BaBeIr2P in I4mm
functional: ML-r²SCAN
Debye temperature: 296 K

Ba5Zr4Ga6Pd5Pt5 in C2/m
functional: ML-r²SCAN
Debye temperature: 200 K

Ge5MoTi2 in Pbam
functional: ML-r²SCAN
Debye temperature: 432 K

AlCu2Se4Zn in I-42m
functional: ML-r²SCAN
Debye temperature: 254 K

C2H4NaO5P in P21/c
functional: ML-r2SCAN+rVV10
Debye temperature: 429 K

Hf5CaSn3 in P63/mcm
functional: ML-r²SCAN
Debye temperature: 272 K

SiF4 (silicon tetrafluoride) in P42/m
functional: ML-r²SCAN
Debye temperature: 267 K

F9Ge2Mn9NSb15 in P-1
functional: ML-r²SCAN
Debye temperature: 195 K

BaCa7 in Immm
functional: ML-r²SCAN
Debye temperature: 185 K

V6Ga4Co4Ru3 in P21/c
functional: ML-r²SCAN
Debye temperature: 490 K

CuV4Zn2 in C2/m
functional: ML-r²SCAN
Debye temperature: 403 K

Al3Ba2GaPt4 in P-4m2
functional: ML-r²SCAN
Debye temperature: 162 K

Ba2NpO5 in C2/c
functional: ML-r²SCAN
Debye temperature: 287 K

Ag3Cu3S4Ta2Te4 in P1
functional: ML-r2SCAN+rVV10
Debye temperature: 179 K

CuGeO2 in I-42d
functional: ML-r²SCAN
Debye temperature: 272 K

AlCo3Cu4O8 in Pbcn
functional: ML-r2SCAN+U
Debye temperature: 524 K